Estimates, from a fitted model

# ML-estimated indentation hardness [gigapascals]
C2FeZr3, 10.9
H8S11, 0.73
Cr5I, 4.39
Ni5Si3, 8.1
C7Gd4, 6.4
Zr0.96Ti0.04N0.91 (Fm-3m), 20.5
Ti0.9Nb0.1C, 31.1
NF3, 0.56
Al4Ge6Yb3, 4.99
CoMn2P2 (I4/mmm), 7.7
GdNbSe4, 2.21
Al2Cr, 5.1
AlCoIrNi, 4.42
Pd5Sn4, 4.76
Fe1.955V0.0081W0.0189O3, 8.2
CePd12B6, 8.2
V2Te2SO10 (P21/c), 5.2
Ag0.97Zn0.03, 1.26
AgAlGeS4, 3.48
FeS1.46Se0.54 (Pa-3), 9.7
Li0.96Na0.04F, 1.04
ordered HfSn0.5Si0.5, 5.9
Eu2O17 (R-3m), 2.48
AlAu2Co, 3.07